{"compound": "N36H30Br2MnO2P2", "space_group": "P1", "method": "ML-r2SCAN+rVV10 shifted to the HSE06 gap", "refractive index at 589 nm": 1.73}
{"compound": "rhombohedral BaCa₂(PS₄)₂", "space_group": "R3̄", "method": "ML-r2SCAN shifted to the HSE06 gap", "refractive index at 589 nm": 2.31}